To the reader: each result here is what a machine-learned model estimates the named functional would give, not a calculation or measurement. Some random noise has been added.

In this work, the relaxed work of separation (impurity left on the energetically preferred surface) for the interface between Bi(0001) and MnP-type NiSi(111) containing a sheet density of 7.9e14 C atoms per cm² (remark: not checked against measurements) at the ML-estimated r2SCAN level is about 0.4 J/m2.
In this work, the pair stabilization energy (energy saved by combining two neutral defects into a neutral complex) for Cr at an interstitial site next to interstitial Mo in hexagonal La2O3 at the ML-estimated HSE06 level is 2.0 eV.
ML-estimated r2SCAN | one Se atom in place of a host Ge atom located at the Ge(111)/Y boundary (remark: an idealized interface) | dopant segregation energy (best interface site relative to the semiconductor interior, negative if the interface is preferred) | -3.84 eV
The ML-estimated HSE06 result for the complex binding energy (sum of the two neutral formation energies minus that of the neutral pair) of LaAlO3 (R-3c) with one Fe atom in an interstitial position sitting right next to interstitial Mo is 1.13 eV.
As for SnO2 (P42/mnm) containing interstitial Ag and substitutional vanadium on the Sn site as nearest neighbours, the pair binding energy (energy of the isolated neutral defects minus that of the neutral pair) with ML-estimated HSE06 comes out at about 0.48 eV.
For the C_In substitutional defect and one F atom in an interstitial position in adjacent positions in the In2O3 (Ia-3) lattice, ML-estimated HSE06 gives the neutral-pair binding energy (positive when the pair is more stable than its separate neutral parts) as 1.53 eV.
[ML-estimated HSE06] The pairing energy (isolated neutral defects minus neutral pair, positive if bound) for the 1NN complex of substitutional Be on the Ge site with La at a site normally held by Ge in germanium is 1.4 eV.
The predicted interfacial dopant segregation energy for the ScGe (CrB type)/Si(110) heterointerface hosting N on a host lattice site (remark: an idealized interface), using ML-estimated r2SCAN, is -3.9 eV.
In the ML-estimated r2SCAN description of the Ru (hcp)/Si(110) interface with Sn on the Si sublattice (remark: an idealized interface), the interfacial segregation energy (energy at the preferred interface site, taking the semiconductor interior as zero) is -0.2 eV.
The relaxed work of adhesion obtained with ML-estimated r2SCAN for a layer of Rh(111) on a substrate of olivine-type BeAl2O4(100) with H at 2/3 monolayer coverage sandwiched between them (remark: not checked against measurements) is 0.91 J/m2.
